Values estimated by a neural network for known or invented materials (not simulated directly):

Calculations on WTe$_{8}$Se$_{7}$O$_{32}$ [P1] with ML-r2SCAN meta-GGA yield an electronic permittivity of 4.29. Calculations on Sc$_{3}$GaN$_{2}$ (10$\bar{1}$0) [P6$_{3}$/mmc] with ML-RPBE yield an adsorption energy of H by RPBE of -0.50 eV. With ML-r2SCAN meta-GGA, we obtain for CsBS$_{2}$ [R$\bar{3}$m] a bulk modulus of 14.5 GPa. Calculations on Se$_{83}$Sb$_{13}$In$_{4}$ glass with ML-r2SCAN with HSE06's shift (remark: a learned potential made the glass; this method failed a lab check) yield a predicted Tauc gap of 1.25 eV.